Task: estimate the ML-HSE06 hybrid DFT result for trisulfur dichloride (S3Cl2) in P21/c, No. 14.
Answer: predicted bandgap 3.46 eV